Learned estimates of DFT results.

Formula  Functional  ΔEv (film relative to the substrate) [eV]
cubic PbTe(110)/tetragonal Ga2AsP(100) [zincblende (110)] heterointerface  ML-r2SCAN+rVV10 with HSE06 band edges  -0.01